Estimates, from a fitted model

Columns: ML-estimated band gap E_g [eV]; ML-estimated bulk modulus [gigapascals]; ML-estimated thermal conductivity [W/m·K]; ML-estimated mean atomic volume [Å³]; ML-estimated melting point [kelvins]
RuSe$_{0.2}$S$_{1.77}$, 1.3 182 13 15.00 1791
CsSb$_{0.9}$Bi$_{0.1}$F$_6$, 5.5 9.4 1.4 18.36 624
Cs4CdBr6, 4.8 12.2 0.39 40.3 844
Ba$_2$Ca$_{0.75}$Sr$_{0.25}$MoO$_6$, 2.7 116 2.1 14.80 2241
PbMnTe$_{0.25}$Ir$_{0.75}$O$_6$ (space group P312), 0.77 97 2.7 13.05 1162
SrLa4ZrSe6O9, 2.3 70 1.2 19.16 1504
CsI$_{0.1}$Cl$_{0.9}$, 7.4 17.2 0.72 37.0 906
europium mercury gold sulfide EuHgAuS₄, 1.5 49.1 1.0 23.0 1072
Cs$_2$Mo$_{0.3}$W$_{0.7}$Cl$_6$, 1.7 13.4 0.9 29.7 809
MnSe$_3$Zr, 1.1 44.0 1.6 23.4 1459
CdCsS$_3$Tm (space group Cmcm), 3.2 29.6 1.1 27.6 1479
Al$_{0.64}$In$_{0.13}$Tl$_{0.0092}$Ga$_{0.2208}$N, 4.0 185 11 11.31 2135
AsEu₂S₅Sc, 1.5 51 1.1 22.9 1374
CsMg$_{1.26}$W$_{0.74}$O$_6$, 3.7 50.1 1.7 15.72 1139
Ag6Ti2O7 (space group P21/c), 2.0 88 1.1 13.94 1133
Al$_6$As$_{14}$B$_2$Ca$_9$, 1.4 54 2.1 23.1 1493
Ba$_3$Ir$_2$Se$_3$, 1.1 59 1.8 28.4 1683
Al$_3$Cs$_5$Se$_7$, 3.4 16.1 0.63 36.0 1114
GdCl$_{2.55}$O$_{0.45}$, 5.0 43.6 1.4 22.6 1032
I$_7$NaSm$_2$, 3.2 15.3 0.42 40.2 851
K$_3$Nb$_2$PS$_{11}$, 2.1 18.7 1.1 25.2 938
MoS1.13Se0.87, 1.7 51 38 18.70 1487
ordered Ca$_{0.8}$Ba$_{0.2}$Se, 3.6 48.6 3.8 28.1 2131
PdS$_6$Zr$_2$, 1.2 41.3 12 20.8 1398
Rb2PdI4 (space group P4/mmm), 1.3 10.0 0.8 45.3 718
AlNi2PSe4O14, 4.1 62 2.2 12.76 1116
CdO$_6$TeZn$_2$, 3.2 146 3.3 11.88 1546
Ag$_3$La$_2$Ni$_4$O$_{16}$V$_3$, 2.0 110 1.8 12.44 1451
ClHg$_3$LuMoO$_7$, 3.1 66 1.0 16.30 1159
Ni0.98Fe0.02O, 3.7 191 22 9.10 2125
LaMg$_3$P$_3$, 1.1 59 3.4 22.6 1694
Ni$_{0.06}$Pd$_{0.94}$Se, 0.29 104 2.1 18.73 1101